Neural-network predictions (not simulated directly)

| Crystal | Symmetry | Theory | Interband ε2 (0.75 eV) |
|---|---|---|---|
| Fe$_2$Ta$_8$O | C2/m | ML-r2SCAN | 60 |